Neural-network predictions

[an ML model of the study of a defect (r2SCAN, against HSE06's band edges)] Ca5Ga6O14 [P21/c], Si on Ga's site (remark: further charges may be stable): ΔE_f of the defect at midgap under optimal growth conditions for its formation = -0.52 eV
[ML-r2SCAN] Zr2Cu2Sn [Cmmm]: bulk elastic modulus = 122 GPa